Surrogate-model predictions

Li(111)/SrCaGe(001) interface
functional: surrogate r2SCAN+rVV10
remark: this method failed a lab check: work of separation
interfacial work of separation: 1 J m-2